Approximate values from a learned model for known or invented materials

Task: estimate the ML-r2SCAN+rVV10 result for WSi$_{2}$(001) (molybdenum disilicide type) with an Ir(001) overlayer.
Answer: interfacial separation 1.7 Å